Neural-network predictions for real and hypothetical materials (not first-principles results):

With ML-DFT-HSE06, we obtain for Cr on the Rb site (Cr_Rb) in RhCr₂RbO₈ (C2/m) (remark: further charges may be stable) a donor level (+/0) above E_v of 1.63 eV.